Approximate values from a learned model (not first-principles results)

Crystal & Symmetry & Case & Functional & Remark & Result \\
\hline
TaPt$_3$/Si(111) metal-semiconductor junction & - & - & ML-r2SCAN with HSE06 band edges & this method failed a lab check & electron barrier 0.68 eV \\
Pr3WO6Cl3 & P63/m & - & ML-r2SCAN meta-GGA & - & hole mass 2.49 m_e \\
Rb$_2$Sn$_2$GeTe$_7$Pb$_3$ & P2$_1$ & - & ML-r2SCAN meta-GGA & - & electronic permittivity by r2SCAN 10.6 \\
a-Te$_{19.5}$La$_{16.6}$O$_{63.9}$ & - & - & ML-r2SCAN+rVV10 & a learned potential made the glass & Young's modulus 48.5 GPa \\
NaSCN·2H$_2$O & P$\bar{1}$ & (1$\bar{1}$1) slab & ML-r2SCAN+rVV10 & - & ionization potential 6.13 eV \\
Sr$_6$CrO$_8$Br & Fm$\bar{3}$m & - & ML-r2SCAN+U & - & shear modulus 43.1 GPa \\
Nb$_{11}$Ni$_5$Sb$_2$Ir$_{14}$ & I4/mmm & - & ML-r2SCAN meta-GGA & - & plasma frequency 3.00 eV \\
bilayer TaSe2Br2 (group 12) & - & - & ML-r2SCAN+rVV10 & this method failed a lab check & work of separation 0.231 J/m² \\
ScAl$_3$Zn$_5$Au & Fddd & - & ML-r2SCAN meta-GGA & - & shear modulus 44.3 GPa \\
stack with a mixed oxide of bismuth (75%) and strontium (25%) between amorphous SiO$_2$ and amorphous HfO$_2$ & - & - & ML-r2SCAN meta-GGA & a learned potential made the glass; this method failed a lab check; the HfO2 is largely crystalline & threshold shift -0.902 V \\
junction between β-Al$_{0.5}$In$_{0.5}$GaO$_3$ and β-Al$_{1.5}$Ga$_{0.5}$O$_3$, coherently strained to (010)-oriented β-In$_{0.25}$Ga$_{1.75}$O$_3$ & - & - & an ML model of a dielectric-dependent hybrid+SOC & this method failed a lab check & electron barrier from the first layer into the second 1.43 eV \\
amorphous Ti87Al13 oxynitride with 55% N & - & - & ML-r2SCAN+rVV10 & a learned potential made the glass & Young's modulus 165 GPa \\